Properties predicted by machine learning for materials that may not exist (not simulated directly)

With ML-r2SCAN, we obtain for Ni2SnSe4 in C2/m a resistivity times mean free path along worst axis of 43 ×10⁻¹⁶ Ω m².

Calculations on CaNi3Se4 in Imm2, No. 44 with ML-r2SCAN yield a resistivity times mean free path along worst axis of 130 ×10⁻¹⁶ Ω m².